Output of a DFT surrogate for materials that may not exist (not simulated directly).

| Formula | Symmetry | System | Method | Remark | Result |
|---|---|---|---|---|---|
| TbCr2Ge2 | I4/mmm, No. 139 | - | ML-DFT-r2SCAN | - | interband imaginary permittivity ε″ at 1 eV 15.4 |
| La4PbP10 | R3m, No. 160 | - | ML-DFT-r2SCAN | - | valence-band density-of-states effective mass 1.89 m_0 |
| Mg3Te2S | Cc, No. 9 | at T = 300 K | ML-r2SCAN+rVV10 | - | lattice thermal conductivity κ_L for 100 nm grains 3.29 W/mK |
| Hf2Fe2CoIr4Ru5 | Cmmm, No. 65 | - | ML-DFT-r2SCAN | - | largest atomic magnetic moment 3.22 μ_B |
| In3SnP8Au8 | Pmmn, No. 59 | - | ML-DFT-r2SCAN | - | magnetization M 0.000 μB per atom |
| RbCuAlSb2O8 | Pm | - | ML-DFT-r2SCAN | - | largest atomic magnetic moment 0.70 μ_B |
| P4/mmm TiAl(001) on Pnnm RuSb2(110) | - | - | ML-r2SCAN+rVV10 | - | interfacial dipole 0.26 eV |
| Cd5OS4 | I-4m2, No. 119 | F_{O} center | ML-r2SCAN with HSE06 band edges | further charges may be stable | (+1/0) CTL below the CBM 0.01 eV |
| Ni5CuAl6 | Cmmm | - | ML-DFT-r2SCAN | - | R at the reflectance dip 32.6 % |
| Sc3Pt6Al5 | Immm | - | ML-DFT-r2SCAN | - | lowest plasmon energy 16.1 eV |
| Mg6YSn5 | Immm, No. 71 | - | ML-DFT-r2SCAN | - | interband imaginary permittivity ε″ at 0.75 eV 38.4 |
| Tl8ZnSn7F24 | C2/m, No. 12 | at T = 300 K | ML-DFT-r2SCAN | - | cutoff frequency for 90% of the phonon heat transport 145 1/cm |